| Formula | Space group | System | Theory | Remark | Result |
|---|---|---|---|---|---|
| In0.6875Al0.0625Ga0.25As/Zn0.25Cd0.1875Mg0.5625S0.375Se0.625 on InP(001) | - | - | ML-HSE06 + spin-orbit coupling | this method failed a lab check | hole barrier from the first layer into the second 1.5 eV |
| K0.5Ag0.5TaO3/Ba0.5Pb0.5TiO3 on K0.5Ag0.5TaO3(001) | - | - | an ML model of a dielectric-dependent hybrid + spin-orbit coupling | this method failed a lab check | hole barrier from the first layer into the second -0.7 eV |
| amorphous Si50Y40La10 oxynitride with 77% N | - | - | ML-r2SCAN with HSE06's shift | a learned potential made the glass; this method failed a lab check | estimated Tauc gap 3.7 eV |
| RuAl on ZnO(0001) | - | - | ML-r2SCAN with HSE06 band edges | this method failed a lab check | electron barrier -0.6 eV |
| amorphous Ta63Si37 oxide | - | - | ML-r2SCAN+rVV10 | a learned potential made the glass | density 5.6 g/cm³ |
| hexagonal Lu3Mg4 (0001) surface | P6_3/m | - | ML-r2SCAN+D3 | - | surface energy 1.0 J/m2 |
| NiFe2O4(100) [spinel (110)] on a SnSe(010) [Cmcm] substrate, lattice match 2 | - | - | ML-r2SCAN+rVV10 with HSE06 band edges | - | valence offset (film less substrate) -1.7 eV |
| trigonal ZrSc3C4 (10-11) surface | P-3m1 | - | ML-r2SCAN | - | work function 3.2 eV |
| a-(TeO2)0.726(La2O3)0.14(Al2O3)0.134 | - | - | ML-r2SCAN | a learned potential made the glass | formation energy -2.2 eV/atom |
| monoclinic Zr5NS3 | C2/m | - | ML-r2SCAN | - | bulk modulus 134 GPa |
| interface of Hg0.3125Mg0.6875S0.625Te0.375 with InAsSb (Sb content 18.75%) grown on InAs(110) | - | - | ML-HSE06 + spin-orbit coupling | this method failed a lab check | hole barrier from the first layer into the second -0.9 eV |
| a-(In2O3)0.481(SiO2)0.385(SnO2)0.133 | - | - | ML-r2SCAN | a learned potential made the glass | static dielectric constant 13 |
| monoclinic SrErF5 (311) surface | C2/c | - | ML-r2SCAN | - | adsorption energy of COOH by r2SCAN 0.6 eV |
| triclinic Zn2SiSnP4 | P1 | at T = 300 K | ML-r2SCAN | - | isotopically pure lattice thermal conductivity 26 W/(m K) |
| Gd12Th8As14S21 | P-42m | - | ML-r2SCAN | - | bulk modulus 85 GPa |
| Al0.6Zr0.4O1.7 deposited on Si | - | - | ML-r2SCAN with hybrid band edges, after melting in r2SCAN | this method failed a lab check | electron barrier 1.4 eV |
| a-Ga8Ge12As24S56 | - | - | ML-HSE06 | a learned potential made the glass | estimated gap without tail states 2.5 eV |
| monoclinic Sc2Te2Se (001) surface | C2/c | - | ML-r2SCAN+rVV10 | - | surface energy 0.5 J/m2 |
| monoclinic Ba3SrCa2S6 | C2/m | - | ML-r2SCAN+rVV10 | - | mean lattice thermal conductivity with one isotope of each element at 300 K by the Boltzmann equation in r2SCAN 4 W/(m K) |
| amorphous In65Bi19Sn16 oxide | - | - | ML-r2SCAN+rVV10 | a learned potential made the glass | density 7.2 g/cm³ |
| NaCl(110) on a CaGa4O7(20-1) substrate | - | - | ML-r2SCAN+rVV10 with HSE06 band edges | - | valence offset (film less substrate) -0.8 eV |
| Fe3Ge(110) [P-4m2] [diamond structure (100)] with a LaCuO2(01-12) overlayer | - | - | ML-r2SCAN+rVV10 | this method failed a lab check | work of separation 1.5 J/m² |
| orthorhombic UPtGe (010) surface | Imm2 | - | ML-r2SCAN | - | surface energy 1.5 J/m2 |
| trigonal ScAl13N14 | P3 | - | ML-r2SCAN | - | shear modulus 122 GPa |